Estimates for ideal, clean interfaces

At the ML-r2SCAN+rVV10 level, TiSi₂(010) [Cmcm] covered by HgIn(101̄4) [R3̄m] shows a work per unit area to separate the interface into two free surfaces of 1.97 J/m^2. At the ML-r2SCAN+rVV10 level, SnSe₂(0001) [P3̄m1] covered by CdTe(100) [F4̄3m] shows a work per unit area to separate the interface into two free surfaces of 0.25 J/m^2.